Estimated by a model fitted to DFT

CdTe, 0 state of interstitial Co, zinc-blende; ML-r2SCAN; rate-limiting migration barrier 0.32 eV